{"formula": "SrMg2ScNiPt8", "sg": "I-4m2, #119", "xc": "ML-r2SCAN", "plasma frequency [eV]": 3.3}
{"formula": "Nd2NCl", "sg": "P63/mmc, #194", "xc": "ML-r2SCAN", "plasma energy in r2SCAN [eV]": 2.7}